# Properties predicted by machine learning for real and hypothetical materials (not first-principles results)

1. bilayer Hg2Al2S5: ML-r2SCAN+rVV10 (remark: this method failed a lab check) work of separation 0.341 J/m²
2. tetragonal AgLa3Sb2Te2 in P-4m2: ML-r2SCAN bulk modulus 56 GPa
3. triclinic Cu2VCrO6 in P1: ML-HSE06 estimated band gap 2.06 eV
4. tetragonal Y2Pd3Sn4Ge in P4/mmm: ML-r2SCAN plasma frequency 4.02 eV
5. monoclinic KOH·H2O in P21/c: ML-r2SCAN estimated band gap 5.08 eV
6. triclinic BiTe2Cl4 in P-1: ML-r2SCAN+rVV10 estimated band gap 1.10 eV
7. tetragonal BaZn2GaGe in I4mm: ML-r2SCAN mean linear thermal expansion at 300 K 18.1 ppm/K
8. Zn3Ta on amorphous ZrO2: ML-r2SCAN (remark: a learned potential made the glass; this method failed a lab check) effective work function 3.92 eV
9. YIr2 on InAlAs2(001): ML-r2SCAN interface energy 0.42 J/m²
10. triclinic SrGa2(P2O7)2 in P-1: ML-r2SCAN+U mean electron effective mass 0.52 electron masses
11. orthorhombic Hf3PN in Cmcm, (130) face: ML-r2SCAN work function 3.49 eV
12. CoAl5 in Pmma, (001) surface: ML-r2SCAN+rVV10 surface energy 1.34 J/m²
13. rhombohedral Ti4C3 in R-3m: ML-r2SCAN formation energy -0.86 eV per atom
14. trigonal Ni3Ge2 in P312, (2-1-12) face: an ML model of the study of adsorption in HSE06+D4 (starting from r2SCAN's structures) adsorption energy of CO by HSE06+D4 -1.99 eV
15. Fm-3m LaBi(100) on Fddd SrN6(011): ML-r2SCAN+rVV10 (remark: this method failed a lab check) work of separation 0.51 J/m²
16. hexagonal LaMg3N3 in P-6m2, (0001) face: ML-r2SCAN ionization potential 3.07 eV